formula, symmetry, theory, result
Fe7Al, Fm-3m, ML-r²SCAN, absorption of a small sphere in water (700 to 1350 nm) 5.21 μm²/μm³
Sc4CI6, Pbam, ML-r²SCAN, sunlight absorbed by an opaque piece 73.7 %